Machine-learning estimates, not calculations

{"formula": "P6_3/mmc AlTi4N3(0001)/R-3m Ti5Al2C3(0001) junction", "xc": "ML-estimated r2SCAN+rVV10", "work of separation [J/m^2]": 4.8}
{"formula": "R-3c TeO3(11-20)/I-42d AgAlTe2(110) junction", "xc": "ML-estimated r2SCAN+rVV10", "work of separation [J/m^2]": 2.4}